Estimates for ideal, clean interfaces

nickel antimonide (101̄0) [P6₃/mmc]/trimolybdenum silicide (100) [Pm3̄n] | surrogate r2SCAN+rVV10 | interfacial work of separation: 2.9 J m⁻²
Pnnm Zr2Se(100) on R-3m RbHoS2(0001) | surrogate r2SCAN+rVV10 (remark: this method failed a lab check: work of separation) | interfacial work of separation: 0.3 J m⁻²